Estimates, from a fitted model

# ML-estimated room-temperature resistivity [μΩ-cm]; ML-estimated T_m [K]; ML-estimated bulk modulus B [GPa]
SnAgTb: 59 1600 72
Li4Mo: 29 670 23.1
InIrPr: 80 1700 102
PrB: 75 1700 68
EuGe2: 110 1300 54
Hf4Ta5: 64 2300 137
SnLiSr3 (Pm-3m): 130 1100 23.5
Co1.92NiPt0.08S4: 636 1300 116
Cu2Fe2LaB: 90 1200 112
Zn4N: 45 780 82
MgRh3C: 54 1500 199
MnLaSb3 (Pbcm): 120 1300 64
CaOs4Ti12: 67 1800 151
Sn4TiHo: 42 1300 79
Gd2Sb4Ir3: 150 1800 116
AlInPt: 12 1500 130
PbNi2Er: 57 1500 105
PdYbGe3: 47 1200 88
Nb2CsP2: 100 1800 47.7
SiAl: 28 960 83
Al9Fe2Mg: 100 1300 103
Fe3Ho2Si5: 220 1700 143
NiHo6Te2: 190 1600 60
V2P3: 120 1700 154